Estimates for ideal, clean interfaces

estimated r²SCAN+rVV10 predicts that a Cu(100) (Fm-3m)/ScPtSb(110) (F-43m) stack (remark: this method failed a lab check: work of separation) has a work of separation of 2.6 J/m². estimated r²SCAN+rVV10 gives a SrPd2(111) (Fd-3m)/SnO2(101) (P4_2/mnm) stack (remark: this method failed a lab check: work of separation) a work of separation of 2 J/m².